Machine-learning estimates for possibly hypothetical materials (not simulated directly)

| Crystal | Space group | Theory | Electron Frohlich coupling |
|---|---|---|---|
| orthorhombic Nb<sub>2</sub>O<sub>7</sub>Ra<sub>2</sub> | Cmc2<sub>1</sub>, orthorhombic | ML-r2SCAN | 4.6 |
| monoclinic C<sub>11</sub>H<sub>12</sub>N<sub>4</sub> | C2/c, monoclinic | ML-r2SCAN | 3.11 |
| CaLa2Si2O8 | P-1 | ML-r2SCAN | 8.8 |
| monoclinic rhodium(III) iodide | C2/m, monoclinic | ML-r2SCAN+rVV10 and r2SCAN | 0.322 |
| rhombohedral AlF<sub>6</sub>La | R-3, rhombohedral | ML-r2SCAN | 21.0 |
| orthorhombic BaGaH<sub>8</sub>Pr | Pnma, orthorhombic | ML-r2SCAN | 2.27 |
| monoclinic As<sub>2</sub>GaLiSiTe | Cc, monoclinic | ML-r2SCAN | 0.292 |
| tetragonal AlGaS<sub>4</sub>Sr | P4/nbm, tetragonal | ML-r2SCAN+rVV10 and r2SCAN | 1.31 |